Machine-learning estimates for real and hypothetical materials:

ML-r2SCAN predicts that amorphous Co61Zr21Ta11Si7 (remark: a learned potential made the glass) has a density of 9.19 g/cm³.

ML-r²SCAN+rVV10 predicts that NdMg$_2$(111) grown on Sr$_4$As$_2$O(001) (remark: this method failed a lab check) has a work of separation of 0.94 J/m².

an ML model of the study of a defect (r²SCAN+rVV10, against HSE06's band edges) predicts that boron in an interstitial position in Cd$_4$Te$_5$Zn in I$\bar{4}$m2 (remark: further charges may be stable) has a defect's formation energy in mid-gap, under the growth that favours it of 4.11 eV.

ML-r2SCAN gives Re5Ge3 in I4/mcm a phonon-limited resistivity at 300 K of 136 μΩ cm.